Values estimated by a neural network for real and hypothetical materials (not calculations).

ML-DFT (r2SCAN) run on Cu2Ga4ZnMg (R-3m) finished: sunlight absorbed by an opaque piece = 20 %
ML-DFT (r2SCAN) run on ZrRh3Sn2 (P63/mmc) finished: sunlight absorbed by an opaque piece = 49 %
ML-DFT (r2SCAN) run on CaMgAgGa (F4̄3m) finished: lowest plasmon = 11 eV
ML-r2SCAN+rVV10 run on Ca5Te3AsSe (I4/mmm) finished: interband ε2 (0.5 eV) = 8
ML-r2SCAN with spin–orbit coupling run on neptunium tribromide (P3m1) finished: valence spin splitting = 6.7 meV
ML-r2SCAN shifted to the HSE06 gap run on Cs₂TiHf₃O₉ (P3₁21) finished: onset of direct absorption at 1 per μm = 5.1 eV
ML-r2SCAN shifted to the HSE06 gap run on BaCu₃Ti₄O₁₂ (Im3̄) finished: refractive index at 589 nm = 2.5
ML-r2SCAN with spin–orbit coupling run on K₃Th₂NpP₆ (C2/m) finished: r2SCAN gap with the coupling = 0.8 eV